BaNb4O14Rb4Sr (No. 2); ML-r²SCAN; mean electron mass: 0.99 m_e
ZnInAlS4 (I-4); ML-r²SCAN; mean electron mass: 0.28 m_e
Br6CsHg2K (No. 148); ML-r2SCAN+rVV10; mean electron mass: 0.55 m_e
Ag3Co3O8Sb2 (No. 1); ML-r²SCAN; mean electron mass: 0.50 m_e
H3NRb2Sn2 (No. 14); ML-r2SCAN+rVV10; mean electron mass: 0.38 m_e
La2AgInTe4 (Cmcm); ML-r2SCAN+rVV10; mean electron mass: 0.64 m_e
O8Pb6Si (No. 186); ML-r²SCAN; mean electron mass: 0.60 m_e
AgAuCl4 (No. 15); ML-r2SCAN+rVV10; mean electron mass: 2.32 m_e
C3H4N3ORbS3 (No. 2); ML-r2SCAN+rVV10; mean electron mass: 2.60 m_e
Sr2Cu2FeInO7 (Ima2); ML-r2SCAN+U; mean electron mass: 1.70 m_e
Br4FrSTa (No. 5); ML-r2SCAN+rVV10; mean electron mass: 1.75 m_e
AsGe3K4N4Si (No. 72); ML-r²SCAN; mean electron mass: 0.96 m_e